## monolayer arsenene on VTe2
ML-r2SCAN+rVV10 results
ideal work of separation (unrelaxed): 0.26 J/m2

## Au(001) on Ti-ended Ti2SnC(0001) (211 MAX structure)
ML-r2SCAN+rVV10 results
remark: this method failed a lab check
interface separation energy: 4.49 J/m2

## bilayer VRuS₄
ML-r2SCAN+rVV10 results
remark: this method failed a lab check
separation energy per unit area: 0.378 J/m2

## GdOsO₄Cl(111) (C2/m, #12), from the bulk band edges
ML-HSE06 results
ionization potential: 7.19 eV

## Mg₂HgTe₃ (Imm2, #44), La at the Hg position, optimal growth conditions for forming the defect
ML-r2SCAN+rVV10 with HSE06 band edges results
remark: further charges may be stable
E_form (E_F at midgap): 1.47 eV

## CoZr(101) (P4/mnc, #128)
ML-r2SCAN results
work function Φ: 3.49 eV

## LiNpF6 (C2/m)
ML-HSE06 results
high-frequency relative permittivity: 2.25

## ordered CdSe₀.₂₅S₀.₇₅(112̄3) (R3m, #160)
ML-r2SCAN results
surface energy γ: 0.55 J/m2

## ZnZrO₃ (zinc zirconate) (R3c, #161)
ML-r2SCAN, quasi-harmonic to first order results
average linear CTE at 300 K (r2SCAN): 7.7 10⁻⁶/K

## Cs₃LiCu₂Te₂S(110) (Cmcm, #63)
ML-r2SCAN results
ionization potential: 3.11 eV

## cubic LiGa(100) on top of rhombohedral B₆As(0001)
ML-r2SCAN+rVV10 results
remark: this method failed a lab check
work of separation per unit area: 2.38 J/m2

## La₆SnP₄(100) (Cmcm, #63)
ML-r2SCAN+rVV10 results
surface energy γ: 1.09 J/m2